Calculated results with some random noise added

{"formula": "baddeleyite-type HfO2", "case": "Ti_Hf-Sc_Hf", "xc": "approximate HSE06", "remark": "the host may rearrange around Sc_Hf–Ti_Hf(+1)", "charge-state transition level (2+/+) referenced to the VBM [eV]": 0.07}
{"formula": "4H-SiC", "sg": "P63mc, hexagonal", "case": "H_i-V_C", "xc": "approximate HSE06", "charge-state transition level (3+/+) referenced to the VBM [eV]": 0.74}